A fitted model's guesses for possibly hypothetical materials (not calculations):

ML-r2SCAN predicts that Ir8Fe2Sb (C2/m, no. 12) has a plasma frequency of 2.55 eV.
ML-r2SCAN predicts that Sc2Mg2Ag2AuZn (P-4m2, no. 115) has a plasma frequency of 5.13 eV.
ML-r2SCAN predicts that La6Rh2PtN (R3, no. 146) has a plasma frequency of 1.82 eV.
ML-r2SCAN predicts that Ca2FeIrGe2 (Ibam, no. 72) has a plasma frequency of 1.60 eV.
ML-r2SCAN gives Zr6CuV2 (P-62m, no. 189) a plasma frequency of 2.15 eV.
ML-r2SCAN predicts that Ba6PtAgSn (P312) has a plasma frequency of 1.51 eV.
ML-r2SCAN predicts that ZrAu3Zn2 (P-3m1, no. 164) has a plasma frequency of 4.65 eV.
ML-r²SCAN+rVV10 predicts that Sc2SiTe (I4_1/amd, no. 141) has a plasma frequency of 2.05 eV.
ML-r2SCAN predicts that SrLa2NiTe5 (Pmn21) has a plasma frequency of 0.97 eV.
ML-r2SCAN gives TaFeRuPt (Pmmm, no. 47) a plasma frequency of 4.57 eV.
ML-r2SCAN gives CaFe3Ga2 (P6/mmm) a plasma frequency of 3.47 eV.
ML-r2SCAN gives Ba5MoO4 (C2/m, no. 12) a plasma frequency of 1.62 eV.
ML-r2SCAN gives Be5Nb4B5Pd4Rh4 (P4/mmm) a plasma frequency of 3.49 eV.
an ML model of the bands' velocities (r²SCAN, with PBEsol's spin-orbit correction) predicts that Mg4RhPd (Cmcm, no. 63) has a plasma energy in r2SCAN of 4.93 eV.
ML-r2SCAN gives Mn4Ni15Sn (P4/mmm, no. 123) a plasma frequency of 4.57 eV.
ML-r²SCAN+rVV10 gives Tl3Cr2USe6 (Cm, no. 8) a plasma frequency of 0.84 eV.